Estimates for ideal, clean interfaces

compound & functional & remark & work of separation [J/m²] \\
\hline
film of Cu3Al (100) [Pmmn] on TiS2 (0001) [P-3m1] & estimated r²SCAN+rVV10 & this method failed a lab check: work of separation & 1.15 \\